Machine-learning estimates, not calculations

zinc-blende GaSb (F-43m), C_Ga substitution beside substitutional B on the Ga sublattice
functional: ML-HSE06
remark: shallow levels aren't counted
+1/-1 ionization level above the VBM: 0.61 eV

TiSi2 (Fddd), vacancy-mediated Ba diffusion, C54, on Ti's site, paired with a vacancy of Ti
functional: ML-predicted r2SCAN
migration barrier: 3.89 eV

cubic BN, Ag-on-B substitution with the Lu-on-B substitution as its nearest neighbour
functional: estimated HSE06
complex binding energy for total charge -1: 0.73 eV

ZnSe (F-43m), Ti_Zn–V_Zn pair with charge 0, zinc-blende
functional: ML-predicted HSE06
rate-limiting migration barrier: 1.55 eV